# Learned estimates of DFT results for real and hypothetical materials (not first-principles results)

Crystal  Space group  Method  Hole effective mass [m0]
Ca2F8SnZn  P2/m  ML-r2SCAN  2.40
AgCs3Se2  R-3c  ML-r2SCAN+rVV10  4.8
rubidium tin trichloride  P21  ML-r2SCAN+rVV10  1.05
IrO4Sr  Cmc21  ML-r2SCAN  3.3
copper tantalum sulfide  P1  ML-r2SCAN  1.49
N7Nb2P3  P21212  ML-r2SCAN  1.87
LuO7Si2Tm  Cm  ML-r2SCAN  4.0
O14PbSr3V4  P-1  ML-r2SCAN  8.1
Cu2InS5TiZn  Pbcm  ML-r2SCAN  2.42
Ag5F12Sc2  Pccn  ML-r2SCAN  15.1
C17H12ClBrO2  P-1  ML-r2SCAN+rVV10  8.7
Cu2P8Se3I2  P42/nmc  ML-r2SCAN+rVV10  1.52
NaBiS2  P2/c  ML-r2SCAN  0.57
O9Sb2SeTe5Y8  P4/mmm  ML-r2SCAN  0.295
AgCl13Ga2SrTc  P2/c  ML-r2SCAN+rVV10  10.4
As2Na5Rb  P3m1  ML-r2SCAN+rVV10  1.97